Estimates for ideal, clean interfaces

formula	method	remark	work of separation per unit area [J m-2]
cubic Au(111)/hexagonal BaAg5(10-10) interface	ML-predicted r²SCAN+rVV10	-	2.1
tetragonal Mn2Au(001)/cubic SiGe(110) interface	ML-predicted r²SCAN+rVV10	this method failed a lab check: work of separation	2.9